| formula | symmetry | case | theory | remark | result |
|---|---|---|---|---|---|
| PtBi/diamond(111) | - | - | ML-r²SCAN with HSE06 band edges | this method failed a lab check | electron barrier height 4.14 eV |
| amorphous Ga73Al19Sc8 oxide | - | - | ML-r2SCAN meta-GGA | a learned potential made the glass | estimated bandgap with tail states 3.37 eV |
| SrCaBeAs2 | Cmc21 | - | ML-r²SCAN+rVV10 | - | valence-band hole effective mass 0.40 m_e |
| Rb2AgBrF8 | Immm | interstitial H | ML-r²SCAN with HSE06 band edges | further charges may be stable | acceptor level (0/-1) above E_v 3.04 eV |
| NaNbW2S6 | P63/mcm | temperature: 300 | ML-r²SCAN+rVV10 | - | r2SCAN-BTE orientationally averaged lattice thermal conductivity at 300 K in the isotopically pure limit 14.5 W m⁻¹ K⁻¹ |
| SrNiF6 | R3m | - | ML-r²SCAN+U and HSE06 | - | ε_s 7.7 |
| Na2PdCl6 | P42/mnm | - | ML-r2SCAN meta-GGA | - | CBM effective mass 1.93 m_e |
| IrSbSe | P2_13 | O-for-Se substitution (OSe) | ML-HSE06 hybrid DFT | further charges may be stable | donor level (+1/0) above E_v 0.01 eV |
| In0.75Ga0.25As/CdSe on GaAs(110) | - | - | ML-HSE06 + SOC | this method failed a lab check | electron barrier from In0.75Ga0.25As into CdSe -0.07 eV |
| In0.1875Al0.25Ga0.5625As/Al0.1875Ga0.8125As0.5P0.5 heterojunction, pseudomorphic on AlAs0.6875P0.3125(110) | - | - | ML-HSE06 + SOC | this method failed a lab check | electron barrier from In0.1875Al0.25Ga0.5625As into Al0.1875Ga0.8125As0.5P0.5 0.21 eV |
| a-Te0.51Se0.3Ga0.19 | - | - | ML-r²SCAN with HSE06's shift | a learned potential made the glass; this method failed a lab check | estimated Tauc optical gap 0.73 eV |
| a-Ge0.71Mg0.29O1.71 | - | - | ML-r2SCAN meta-GGA | a learned potential made the glass | formation energy -2.30 eV/atom |
| Ba2Zn2Sb2O(10-11) | P6_3/mmc | from the bulk band edges | ML-r2SCAN meta-GGA | - | valence band maximum below the vacuum level 3.16 eV |
| amorphous Cu96H4 at 2.745 g/cm³ | - | - | ML-r²SCAN+rVV10 | a learned potential made the glass | elastic modulus 158 GPa |
| Rb2Tl3AtO6 | C2/m | - | ML-r2SCAN meta-GGA | - | estimated VBM–CBM gap 0.64 eV |
| CuAu(101)/LaAlO3(10−14) interface | - | - | ML-r²SCAN+rVV10 with HSE06 band edges | - | electron barrier height 1.84 eV |
| Ag2HgSiTe2Se2 | C2 | Se vacancy defect (VSe) | ML-DD-RSH-CAM | further charges may be stable | acceptor level (0/-1) above E_v 0.93 eV |
| MgTa3Ru4 | I4/mmm | - | ML-DFT-LDA | - | formation energy -0.42 eV/atom |
| Sc2ZnGe2 | P4/mbm | - | ML-r2SCAN meta-GGA | - | incompressibility 94 GPa |
| orthorhombic CsO(011) deposited on cubic AgBr(100) | - | - | ML-r²SCAN+rVV10 with HSE06 band edges | - | hole barrier from CsO into AgBr 1.32 eV |
| spinel ZnAl2S4(100) on a tetragonal Ba2CaWO6(001) substrate | - | - | ML-r²SCAN+rVV10 | this method failed a lab check | work of interfacial separation 1.33 J m⁻² |
| amorphous Ga68Al32 oxynitride with 19% N | - | - | ML-r2SCAN meta-GGA | a learned potential made the glass | formation energy -2.19 eV/atom |
| α-Li3N(11-20) deposited on tetragonal ZrO2(101) | - | - | ML-r²SCAN+rVV10 with HSE06 band edges | - | hole barrier from Li3N into ZrO2 2.66 eV |
| amorphous W43N57 | - | - | ML-r2SCAN meta-GGA | a learned potential made the glass | mass density 12.44 g/cm^3 |